Surrogate-model predictions

[estimated r2SCAN+rVV10] Na2HgO2(110) covered by Pd3B(001) (remark: this method failed a lab check: work of separation): work per unit area to separate the interface into two free surfaces = 1.28 J/m²
[estimated r2SCAN+rVV10] Ir2P(110) covered by TaSe3(001): work per unit area to separate the interface into two free surfaces = 1.46 J/m²
[estimated r2SCAN+rVV10] B6As(0001) covered by Hf2Ge(112) (remark: this method failed a lab check: work of separation): work per unit area to separate the interface into two free surfaces = 3.94 J/m²
[estimated r2SCAN+rVV10] ZrSi2(021) covered by YSi(010): work per unit area to separate the interface into two free surfaces = 2.13 J/m²
[estimated r2SCAN+rVV10] P6422 TaSi2(10-11) on Pm-3m ScPt(110): work per unit area to separate the interface into two free surfaces = 3.15 J/m²
[estimated r2SCAN+rVV10] FeAl6(001) covered by Sc2C(0001): work per unit area to separate the interface into two free surfaces = 2.81 J/m²
[estimated r2SCAN+rVV10] Bi2O2Te(103) covered by ZnSe2(110): work per unit area to separate the interface into two free surfaces = 0.53 J/m²
[estimated r2SCAN+rVV10] AgMg(110) on ZrO2-ended BaZrO3(001) (cubic perovskite structure) (remark: this method failed a lab check: a work of adhesion's change between two substrates): reversible work per unit area to separate the interface into two free surfaces = 0.93 J/m²